ML-r²SCAN predicts that V5Ir4Ga in P4/mmm has a cohesive energy with SOC of 5.68 eV per atom. ML-r²SCAN gives Ba3GdInO6 in R-3c a transverse contraction ratio of 0.287.